# ML estimates for materials that may not exist

When BiScTe3 in Pnma is calculated with ML-r2SCAN+rVV10, the estimated electronic band gap is 0.97 eV.
We ran ML-HSE on N2PTl in No. 122 and found that its estimated electronic band gap is 2.59 eV.
When WS2(0001)/CuAlTe2(110) is calculated with ML-r2SCAN+rVV10 with HSE06 band edges, the valence-band edge of WS2 above that of CuAlTe2 is -0.17 eV.
We ran ML-r2SCAN+rVV10 on C6H8N10S2Zn in No. 2 and found that its formation energy is 0.02 eV/atom.
We ran ML-r2SCAN+rVV10 on the (-112) surface of NaI·2H2O in No. 2 and found that its VBM depth below vacuum is 6.18 eV.
We ran ML-r²SCAN on Al65C16H13O6 glass (density 2.474 g/cm³) (remark: a learned potential made the glass) and found that its static k value is 14.7.
When AgNi2Pd10SiTa3 in No. 59 is calculated with ML-r²SCAN, the formation energy is -0.40 eV/atom.
When the Li2WS4 bilayer is calculated with ML-r2SCAN+rVV10 (remark: this method failed a lab check), the separation work is 0.179 J m-2.